Estimated by a model fitted to DFT

With estimated r2SCAN, we obtain for Co migration by the interstitial mechanism in Y2O3 (space group Ia-3) (bixbyite, charge 0) a migration barrier of 0.79 eV.
Calculations on a complex of the Si_In substitutional defect and Y occupying one In site at nearest-neighbour separation in CuAu-type InGaAs2 (an ordered alloy) with estimated HSE06 yield a neutral-state association energy of 0.04 eV.
With estimated r2SCAN, we obtain for W migration by the vacancy mechanism in InP (space group F-43m) (zinc-blende, on In's site, paired with a vacancy of In, charge 0) a hopping barrier for long-range diffusion of 2.24 eV.
With ML-HSE06, we obtain for a single Co atom replacing C directly beside the Ga-on-Si substitution in 4H-SiC (remark: shallow levels aren't counted) a transition level above valence band (0/-1) of 1.97 eV.
Calculations on an extra Ni atom between lattice sites paired with an interstitial F atom at nearest-neighbour distance in β-Ga2O3 with ML-HSE06 yield a binding energy of the complex formed via F_i(-1) + Ni_i(+2) → F_i–Ni_i(+1) of 1.17 eV.
With ML-HSE06, we obtain for H at an interstitial site with an interstitial H atom as its nearest neighbour in zinc-blende GaAs (space group F-43m) a charge-neutral pair binding energy of 2.78 eV.
With ML-predicted HSE06, we obtain for a complex of As replacing an O atom and interstitial F in monoclinic ZrO2 (space group P21/c) a pair binding energy for a Fermi level at mid-gap of 1.19 eV.
Calculations on the Y_In substitutional defect immediately neighbouring one P atom in place of a host O atom in InGaZnO4 (space group P2/m) (an ordered alloy) with ML-predicted HSE06 (remark: shallow levels aren't counted) yield a transition level above valence band (+5/+3) of 1.09 eV.
With ML-estimated HSE06, we obtain for O on Si's site next to interstitial C in diamond cubic Si (space group Fd-3m) a fixed-charge binding energy (q = +1) of 2.76 eV.
Calculations on the H interstitial in the first coordination shell of an extra N atom between lattice sites in anatase TiO2 with ML-HSE06 yield a binding energy (positive if they attract) (H_i(+1) + N_i(+5) → H_i–N_i(+6)) of -0.25 eV.
Calculations on a V_Hf vacancy paired with an O atom at an interstitial site in monoclinic HfO2 with surrogate HSE06 (remark: shallow levels aren't counted) yield a position of the -2/-4 level above the VBM of 2.47 eV.
With surrogate HSE06, we obtain for a vacancy of Sn next to interstitial C in rutile SnO2 a charge-conserving binding energy for v_Sn(-2) + C_i(+2) → v_Sn–C_i(0) of 6.37 eV.